compound	method	result
KCuO2(010) (Cmcm)/BaSe(100) (Fm-3m) heterointerface	ML-r2SCAN+rVV10 with HSE06 band edges	band offset VBM(KCuO2) − VBM(BaSe) -0.98 eV
Ar(111) (Fm-3m)/SrN2O6(100) (Pa-3) heterointerface	ML-r2SCAN+rVV10 with HSE06 band edges	band offset VBM(Ar) − VBM(SrN2O6) -1.44 eV
Zn2PN3(100) (Cmc2_1)/Cu2O(110) (Pn-3m) heterointerface	ML-r2SCAN+rVV10 with HSE06 band edges	band offset VBM(Zn2PN3) − VBM(Cu2O) -0.89 eV
LiCl(100) (Fm-3m)/LaOF(100) (P4/nmm) heterointerface	ML-r2SCAN+rVV10 with HSE06 band edges	band offset VBM(LiCl) − VBM(LaOF) -0.50 eV
Pnma Sb2Se3(101) on I-43m Li3NbO4(110)	ML-r2SCAN+rVV10 with HSE06 band edges	band offset VBM(Sb2Se3) − VBM(Li3NbO4) 1.97 eV
Si3N4(11-20) (P6_3/m)/HfO2(111) (Fm-3m) heterointerface	ML-r2SCAN+rVV10 with HSE06 band edges	band offset VBM(Si3N4) − VBM(HfO2) 1.23 eV
PbZrO3(001) (Pbam)/InGaP2(112) (P-4m2) [zincblende (110)] heterointerface	ML-r2SCAN+rVV10 with HSE06 band edges	band offset VBM(PbZrO3) − VBM(InGaP2) -1.66 eV
HfO2(100) (Pca2_1)/BP(110) (F-43m) heterointerface	ML-r2SCAN+rVV10 with HSE06 band edges	band offset VBM(HfO2) − VBM(BP) -3.71 eV
CdO(100) (Fm-3m)/CsH(100) (Fm-3m) heterointerface	ML-r2SCAN+rVV10 with HSE06 band edges	band offset VBM(CdO) − VBM(CsH) 0.36 eV
GeSe(100) (Pnma)/RuAl2(111) (Fddd) heterointerface	ML-r2SCAN+rVV10 with HSE06 band edges	band offset VBM(GeSe) − VBM(RuAl2) -1.12 eV
R-3c GaBO3(10-11) on Pnnm CaBr2(110)	ML-r2SCAN+rVV10 with HSE06 band edges	band offset VBM(GaBO3) − VBM(CaBr2) -1.63 eV
PbSe(110) (Fm-3m)/Sr2In2O5(100) (Ima2) heterointerface	ML-r2SCAN+rVV10 with HSE06 band edges	band offset VBM(PbSe) − VBM(Sr2In2O5) 1.00 eV
R-3c Ga2O3(0001) on Fd-3m Ge(100), fit 2	ML-r2SCAN+rVV10 with HSE06 band edges	band offset VBM(Ga2O3) − VBM(Ge) -3.83 eV
ZrO2(001) (P4_2/nmc)/CdTe(110) (F-43m) heterointerface	ML-r2SCAN+rVV10 with HSE06 band edges	band offset VBM(ZrO2) − VBM(CdTe) -3.19 eV
In2Si2O7(010) (C2/m)/AlGaAs2(100) (P-4m2) [zincblende (110)] heterointerface	ML-r2SCAN+rVV10 with HSE06 band edges	band offset VBM(In2Si2O7) − VBM(AlGaAs2) -3.41 eV
Mg2Sn(111) (Fm-3m)/GeTe(11-20) (R3m) heterointerface	ML-r2SCAN+rVV10 with HSE06 band edges	band offset VBM(Mg2Sn) − VBM(GeTe) 0.39 eV
Na3AgO2(001) (Ibam)/SrIn2P2(0001) (P6_3/mmc) heterointerface	ML-r2SCAN+rVV10 with HSE06 band edges	band offset VBM(Na3AgO2) − VBM(SrIn2P2) -1.21 eV
F-43m ZnS(110) on Pm-3m TlCl(110), fit 3	ML-r2SCAN+rVV10 with HSE06 band edges	band offset VBM(ZnS) − VBM(TlCl) 0.44 eV
MgAl2O4(100) (Fd-3m)/AgBr(100) (Fm-3m) heterointerface	ML-r2SCAN+rVV10 with HSE06 band edges	band offset VBM(MgAl2O4) − VBM(AgBr) -2.23 eV
Si2N2O(010) (Cmc2_1)/RbF(100) (Fm-3m) heterointerface	ML-r2SCAN+rVV10 with HSE06 band edges	band offset VBM(Si2N2O) − VBM(RbF) 2.55 eV
LiZnN(110) (F-43m)/AlInAs2(001) (P-4m2) [zincblende (100)] heterointerface	ML-r2SCAN+rVV10 with HSE06 band edges	band offset VBM(LiZnN) − VBM(AlInAs2) -0.16 eV
CaF2(110) (Fm-3m)/ZnS(0001)B (P6_3mc) [4H polytype] heterointerface, coincidence cell 2	ML-r2SCAN+rVV10 with HSE06 band edges	band offset VBM(CaF2) − VBM(ZnS) -3.46 eV
ZrS2(0001) (P-3m1)/ZnO(11-20) (P6_3mc) heterointerface	ML-r2SCAN+rVV10 with HSE06 band edges	band offset VBM(ZrS2) − VBM(ZnO) -0.16 eV
RbAlF4(001) (P4/mbm)/ThCu2P2(10-11) (P-3m1) heterointerface	ML-r2SCAN+rVV10 with HSE06 band edges	band offset VBM(RbAlF4) − VBM(ThCu2P2) -4.18 eV
HfGeO4(001) (I4_1/a)/ZrO2(001) (P4_2/nmc) heterointerface	ML-r2SCAN+rVV10 with HSE06 band edges	band offset VBM(HfGeO4) − VBM(ZrO2) -0.13 eV
SrN2O6(100) (Pa-3)/Ba3As14(010) (P2_1/c) heterointerface	ML-r2SCAN+rVV10 with HSE06 band edges	band offset VBM(SrN2O6) − VBM(Ba3As14) -3.97 eV
Mg2SiO4(010) (Pnma)/ZnAl2O4(100) (Fd-3m) heterointerface	ML-r2SCAN+rVV10 with HSE06 band edges	band offset VBM(Mg2SiO4) − VBM(ZnAl2O4) -0.07 eV
AgInO2(01-12) (R-3m)/InAs(100) (F-43m) heterointerface	ML-r2SCAN+rVV10 with HSE06 band edges	band offset VBM(AgInO2) − VBM(InAs) -1.31 eV
Bi2Se3(0001) (R-3m)/Si(110) (Fd-3m) heterointerface	ML-r2SCAN+rVV10 with HSE06 band edges	band offset VBM(Bi2Se3) − VBM(Si) -0.11 eV
RbF(100) (Fm-3m)/ZrS3(001) (P2_1/m) heterointerface	ML-r2SCAN+rVV10 with HSE06 band edges	band offset VBM(RbF) − VBM(ZrS3) -0.93 eV
I4/mcm TlSe(110) on Cmc21 Bi2SiO5(100)	ML-r2SCAN+rVV10 with HSE06 band edges	band offset VBM(TlSe) − VBM(Bi2SiO5) 2.62 eV
Fm-3m MgO(100) on Pnma LaAsTe(001)	ML-r2SCAN+rVV10 with HSE06 band edges	band offset VBM(MgO) − VBM(LaAsTe) -3.28 eV